Machine-learning estimates, not calculations

With surrogate r2SCAN+rVV10, we obtain for Pm-3m HfRu(111) on Pnnm NiSb2(010) an interface separation energy of 3.22 J/m^2.

Calculations on P4/mbm Nb3B2(110) on Pm-3m SrHg(110) with surrogate r2SCAN+rVV10 yield an interface separation energy of 2.25 J/m^2.

With surrogate r2SCAN+rVV10, we obtain for Pbcn AlTaO4(010) with a P6/mmm LaGa2(0001) overlayer (remark: this method failed a lab check: work of separation) an interface separation energy of 1.65 J/m^2.

Calculations on I4/mmm Sr4P2O(101) with a R-3m PdCoO2(0001) overlayer with surrogate r2SCAN+rVV10 (remark: this method failed a lab check: work of separation) yield an interface separation energy of 2.61 J/m^2.

With surrogate r2SCAN+rVV10, we obtain for R-3m Sb(0001) with a Pmmn Ag3Sn(001) overlayer an interface separation energy of 0.65 J/m^2.

With surrogate r2SCAN+rVV10, we obtain for I41/a SrWO4(001) with an Im-3m W(111) overlayer (remark: this method failed a lab check: work of separation) an interface separation energy of 1.8 J/m^2.

Calculations on I4/mcm SrS2(100) with a C2/c LuNbO4(22-1) overlayer with surrogate r2SCAN+rVV10 yield an interface separation energy of 1.03 J/m^2.

With surrogate r2SCAN+rVV10, we obtain for Pnma Ca2Sn(100) with a P4/mbm Nb3Si2(110) overlayer (remark: this method failed a lab check: work of separation) an interface separation energy of 1.96 J/m^2.

With surrogate r2SCAN+rVV10, we obtain for Pm-3m YbPd(111) on Pmmn RuB2(001) an interface separation energy of 3.1 J/m^2.

Calculations on P-3m1 HfS2(0001) with an I4/mmm WSi2(001) overlayer with surrogate r2SCAN+rVV10 (remark: this method failed a lab check: work of separation) yield an interface separation energy of 0.76 J/m^2.

Calculations on Fm-3m LiF(100) with a P6/mmm YbSi2(11-21) overlayer with surrogate r2SCAN+rVV10 (remark: this method failed a lab check: work of separation) yield an interface separation energy of 0.57 J/m^2.

With surrogate r2SCAN+rVV10, we obtain for Cmc21 Ag5SbS4(010) with a P6/mmm LaGa2(0001) overlayer (remark: this method failed a lab check: work of separation) an interface separation energy of 2.35 J/m^2.